The following values are all machine-learning estimates of the named functional's results, rather than calculations or measurements. Some random noise has been added.

Note that the ML-predicted HSE06 interstitial detachment energy (cost of moving the added interstitial far from the cluster, all species neutral) for a single Mg2V defect in germanium (Ge) with a single niobium interstitial attached is about 1.93 eV.
With exchange and correlation described by ML-predicted HSE06, the E$_{b}$ for neutral pair from neutral constituents (> 0 is attractive) for the vacancy–Ti complex ($\mathrm{Vac_{W}}$–$\mathrm{Ti_{W}}$) in 2H-WSe$_{2}$ (P6$_{3}$/mmc) is 0.3 eV.
The ML-predicted HSE06 number for the binding energy (energy released on pairing) for neutral pair from neutral constituents of the complex formed by a vanadium-on-Cd substitution and the Cl interstitial in CdTe (cadmium telluride) is about 1.78 eV.
Turning to Al-terminated Ti2AlN(0001) (211 MAX type) covered first with 5.6 atoms of hydrogen per square nanometre and then with Cd(0001) (remark: not checked against measurements), the ML-predicted r2SCAN relaxed separation work (lower of the values for leaving the impurity on the film or on the substrate) amounts to 0.84 J/m2.
The entry for the TiN(001)-on-PtSi(111) (MnP type) interface carrying 4.5e14 boron atoms per square centimetre (remark: not checked against measurements) records the ML-predicted r2SCAN work of separation (relaxed, with the impurity staying on whichever surface gives the lower energy) as 1.4 J/m2.
System: a H–Mo defect pair (H$_{P}$–Mo$_{In}$) in ZB indium monophosphide; functional: ML-predicted HSE06; pairing energy (energy released on pairing) for neutral defects: 0.1 eV.
